Properties predicted by machine learning for real and hypothetical materials (not first-principles results)

- amorphous Zn32Bi36Se23S9: ML-r2SCAN (remark: a learned potential made the glass) ε<sub>s</sub> 23
- tetragonal MoO<sub>6</sub>YZn<sub>2</sub> (space group P4/mmm): ML-r2SCAN modulus of rigidity (G) 69 GPa
- VN(100) [Fm-3m]/RuSi(110) [P2<sub>1</sub>3] Schottky contact: ML-r2SCAN+rVV10 with HSE06 band edges (remark: this method failed a lab check) barrier height Φ<sub>Bn</sub> 0.4 eV
- Li(100) [Im-3m] on top of W(111) [Im-3m]: ML-r2SCAN+rVV10 (remark: this method failed a lab check) W<sub>sep</sub> 2.5 J/m²
- cubic Co<sub>4</sub>TaZn (space group F-43m): ML-r2SCAN E<sub>form</sub> -0.1 eV per atom
- monoclinic Au<sub>3</sub>Ca<sub>5</sub>FO<sub>9</sub> (space group Cm): ML-r2SCAN ε<sub>∞</sub> 4.4
- HfO<sub>2</sub> with a largely disordered TcIr overlayer, with 2 O/nm² at the interface: ML-r2SCAN (remark: a learned potential made the glass; this method failed a lab check) Φ<sub>m</sub>,eff 4.7 eV
- RhSi(110) [P2<sub>1</sub>3]/BN(110) [F-43m] Schottky contact: ML-r2SCAN+rVV10 with HSE06 band edges (remark: this method failed a lab check) barrier height Φ<sub>Bn</sub> 2.9 eV